ML-r2SCAN predicts that amorphous Si47Ca31Cu22 oxynitride with 45% N (remark: a learned potential made the glass) has a static dielectric constant of 11.0.

ML-r2SCAN gives amorphous Hf57Ca43 oxynitride with 50% N (remark: a learned potential made the glass) a static dielectric constant of 18.4.

ML-r2SCAN predicts that non-crystalline Ga6Si8Te86 (at.%) (remark: a learned potential made the glass) has a static dielectric constant of 27.6.

ML-r2SCAN predicts that non-crystalline (Al2O3)0.603(ZrO2)0.276(La2O3)0.069(Nb2O5)0.052 (remark: a learned potential made the glass) has a static dielectric constant of 13.3.